Rough figures, taken from calculations and perturbed at random

Q: What does approximate DFT-HSE06 give for the C_O–C_O complex in HZO (HfZrO₄) (space group Pc) (ordered alloy phase) (remark: a level of C_O–C_O may be missing)?
A: The (+2/0) level relative to the valence band maximum is 3.66 eV.

Q: What does approximate DFT-HSE06 give for the Hᵢ–Sn_Ge complex in zinc blende SiGe (space group F4̄3m) (ordered alloy phase) (remark: Sn_Ge–H_i(+1) can rearrange into a lower defect)?
A: The (+1/-1) level relative to the valence band maximum is -0.05 eV.

Q: What does approximate DFT-HSE06 give for the Y_Hf–C_O complex in ferroelectric orthorhombic hafnium oxide?
A: The (-2/-3) level relative to the valence band maximum is 3.99 eV.

Q: What does approximate DFT-HSE06 give for the Zn_Al–Ge_Al complex in corundum (alumina)?
A: The (+2/+1) level relative to the valence band maximum is 0.18 eV.

Q: What does approximate DFT-HSE06 give for N on O's site next to Nb on Zr's site in monoclinic ZrO2 (space group P21/c)?
A: The (-1/-2) level relative to the valence band maximum is 4.3 eV.

Task: estimate the approximate DFT-HSE06 result for N on S's site next to Ta on W's site in 2H-WS2 (space group P63/mmc).
Answer: (0/-1) level relative to the valence band maximum 0.44 eV

Q: What does approximate DFT-HSE06 give for the Ti_Mo–Cl_S complex in molybdenite (molybdenum disulfide) (space group P6₃/mmc)?
A: The (0/-1) level relative to the valence band maximum is 0.63 eV.

Q: What does approximate DFT-HSE06 give for Al on Y's site next to F on O's site in cubic Y2O3 (space group Ia-3)?
A: The (+1/0) level relative to the valence band maximum is 5.09 eV.

Q: What does approximate DFT-HSE06 give for the Cuᵢ–Hf_Si complex in α-quartz silica (remark: the host may rearrange around Hf_Si–Cu_i(-1))?
A: The (+1/-1) level relative to the valence band maximum is 5.56 eV.

Q: What does approximate DFT-HSE06 give for O on P's site next to a vacancy of Ga in zinc-blende GaP (space group F-43m)?
A: The (-1/-2) level relative to the valence band maximum is 0.81 eV.

Q: What does approximate DFT-HSE06 give for the V_Ga–Ca_Ga complex in wurtzite gallium nitride (remark: the host may rearrange around Ca_Ga–v_Ga(0); the host may rearrange around Ca_Ga–v_Ga(-1); Ca_Ga–v_Ga can rearrange into a lower defect)?
A: The (0/-1) level relative to the valence band maximum is 1.78 eV.

Q: What does approximate DFT-HSE06 give for Cᵢ in carbon (C) (space group Fd3̄m)?
A: The (+1/0) level relative to the valence band maximum is 1.08 eV.

Q: What does approximate DFT-HSE06 give for the Mg_Sc–F_O complex in C-type scandium oxide (remark: a level of F_O–Mg_Sc(-2) may be missing)?
A: The (0/-2) level relative to the valence band maximum is 5.47 eV.

Task: estimate the approximate DFT-HSE06 result for Hf on Si's site next to P on Si's site in beta-Si3N4 (space group P63/m) (remark: some electrons of Hf_Si–P_Si(-5) may be the host's own; Hf_Si–P_Si(-5) may not be converged).
Answer: (-3/-5) level relative to the valence band maximum 5.08 eV

Task: estimate the approximate DFT-HSE06 result for V_Ge in diamond-cubic germanium (space group Fd3̄m) (remark: at or just beyond a band edge in HSE06).
Answer: (+1/0) level relative to the valence band maximum 0.61 eV

Q: What does approximate DFT-HSE06 give for the Oᵢ–Ga_In complex in bixbyite indium oxide (remark: Ga_In–O_i(-2) is lower with its parts further apart; at or just beyond a band edge in HSE06)?
A: The (0/-2) level relative to the valence band maximum is 2.66 eV.